1. Li2BeGeTe2Se2 (space group C2, no. 5), point defect Er_{Li}, optimal growth conditions for forming the defect: ML-r2SCAN+rVV10 with HSE06 band edges (remark: further charges may be stable) formation energy ΔEf with the Fermi level at the center of the bandgap 2.55 eV